According to ML-r²SCAN+rVV10, Sn9Cu3CaBa2 [No. 6] has a predicted VBM–CBM gap of 0.00 eV.
At the ML-r²SCAN, quasi-harmonic to first order level, luberoite (Pt5Se4) shows a mean linear thermal expansion coefficient at 300 K from r2SCAN of 8.2 10⁻⁶/K.
At the ML-r²SCAN+rVV10 with HSE06 band edges level, 1L-PtS2/TiS2 (remark: this method failed a lab check) shows an n-SBH of 1.56 eV.
According to ML-r2SCAN, Co2Fe2Ga4Ge7 [No. 10] has an intraband plasma frequency of 2.40 eV.